Formula, Symmetry, Method, N(E_F) [per eV per atom]
TaZn2Ni2P5, Pnma, ML-DFT-r2SCAN, 0.254
monoclinic Y2PtGe2, C2/m, ML-DFT-r2SCAN, 0.448
trigonal Na2Hg7, P-3m1, ML-DFT-r2SCAN, 0.288
monoclinic Zr4TiC2N3, C2/m, ML-DFT-r2SCAN, 0.276
hexagonal Ba4Cu2NiBi7, P-6m2, ML-r²SCAN+rVV10, 0.423
orthorhombic PdRu2Al10, Cmcm, ML-DFT-r2SCAN, 0.221
orthorhombic Hf4Nd3Ga4, Immm, ML-DFT-r2SCAN, 0.698
trigonal GeLa2Ru, P-3m1, ML-DFT-r2SCAN, 0.578
tetragonal ZrMn2P2, I4/mmm, ML-DFT-r2SCAN, 0.471
trigonal CaNb2Sb3, P-3m1, ML-DFT-r2SCAN, 0.474
orthorhombic ZrGa2SnPt7, Pmma, ML-DFT-r2SCAN, 0.236
monoclinic La6PTe3S2, C2/m, ML-r²SCAN+rVV10, 0.399